Surrogate-model predictions

We ran estimated HSE06 on the Mn_i defect paired with an extra K atom between lattice sites at nearest-neighbour distance in 4H-SiC (remark: shallow levels aren't counted) and found that its thermodynamic charge transition level (+3/+2) from the valence band is 0.53 eV.